Estimated by a model fitted to DFT

ML-predicted r2SCAN+rVV10 run on Ba5Sb4(100)/InGaSb2(001) [zincblende (100)] stack finished: ideal work of separation = 1.04 J m-2